Estimated by a model fitted to DFT

Formula & Method & Ideal work of separation [J m-2] \\
\hline
tetragonal TiAlN$_{2}$(001) [rock salt (100)] grown on D03 Fe$_{3}$Si(111) & ML-estimated r2SCAN+rVV10 & 3.56 \\